Machine-learning estimates, not calculations

orthorhombic SrHfO3(010) covered by orthorhombic YSi(001)
functional: surrogate r2SCAN+rVV10
remark: this method failed a lab check: work of separation
work of separation: 1.6 J/m²

L12 NbRh3(100) covered by orthorhombic Y3Ge5(011)
functional: surrogate r2SCAN+rVV10
work of separation: 4.2 J/m²

monoclinic AlGa3N4(010) [wurtzite (11-20)] covered by α-CdP2(100)
functional: surrogate r2SCAN+rVV10
work of separation: 1 J/m²

B2 TbMg(111) covered by hexagonal Ru(10-11)
functional: surrogate r2SCAN+rVV10
work of separation: 3.7 J/m²

rhombohedral LiCoO2(0001) covered by rhombohedral MoS2(0001)
functional: surrogate r2SCAN+rVV10
work of separation: 0.5 J/m²

tetragonal Sr2TiO4(001) covered by cubic Ir(100)
functional: surrogate r2SCAN+rVV10
remark: this method failed a lab check: work of separation
work of separation: 1.3 J/m²

hexagonal InGaO3(10-10) covered by trigonal Li2ZrF6(10-11)
functional: surrogate r2SCAN+rVV10
work of separation: 0.5 J/m²

F-43m BeTe(110) on Pm-3m SrTiO3(100)
functional: surrogate r2SCAN+rVV10
work of separation: 0.7 J/m²

tetragonal BaWO4(112) covered by cubic ZnS(100)
functional: surrogate r2SCAN+rVV10
work of separation: 0.7 J/m²

orthorhombic ZrPtGe(001) covered by cubic MgPd(110)
functional: surrogate r2SCAN+rVV10
work of separation: 2.8 J/m²

δ-ZnCl2(100) covered by anti-ThCr2Si2-type Gd2BiO2(001)
functional: surrogate r2SCAN+rVV10
remark: this method failed a lab check: work of separation
work of separation: 2.1 J/m²

tetragonal Sr4As2O(001) covered by tetragonal Zr9S2(001)
functional: surrogate r2SCAN+rVV10
remark: this method failed a lab check: work of separation
work of separation: 1.7 J/m²

cubic BaF2(111) covered by rhombohedral Ga2O3(0001)
functional: surrogate r2SCAN+rVV10
work of separation: 0.9 J/m²

pyrite-type PtAs2(110) covered by cubic Ag3PO4(110)
functional: surrogate r2SCAN+rVV10
work of separation: 1.4 J/m²

cubic AlP(100) covered by cubic CaS(100)
functional: surrogate r2SCAN+rVV10
work of separation: 1 J/m²

orthorhombic Ni3B(011) covered by tetragonal Zr5Te4(100)
functional: surrogate r2SCAN+rVV10
work of separation: 2.5 J/m²

cubic ScB12(110) covered by β-W(100)
functional: surrogate r2SCAN+rVV10
work of separation: 5.2 J/m²

R-3c InF3(01-12) on P42/mnm MnF2(101)
functional: surrogate r2SCAN+rVV10
work of separation: 1.3 J/m²

orthorhombic Ni2Ge(100) covered by trigonal Sb2Te(0001)
functional: surrogate r2SCAN+rVV10
work of separation: 1.2 J/m²

hexagonal Pt2Ge(10-10) covered by cubic PtAl(100)
functional: surrogate r2SCAN+rVV10
work of separation: 3.1 J/m²

Pnma LaAsTe(101) on P42/ncm AuBr(001)
functional: surrogate r2SCAN+rVV10
work of separation: 0.3 J/m²

Pb(111) on MoSi2(101) (molybdenum disilicide structure)
functional: surrogate r2SCAN+rVV10
remark: this method has passed no lab check, and failed one on pairs that react
work of separation: 1.5 J/m²

MoB(110) (α-MoB type)/Zn(0001) interface
functional: surrogate r2SCAN+rVV10
remark: this method has passed no lab check, and failed one on pairs that react
work of separation: 2.5 J/m²

Pnma GdAlO3(110) on Fm-3m ThO2(111)
functional: surrogate r2SCAN+rVV10
work of separation: 1 J/m²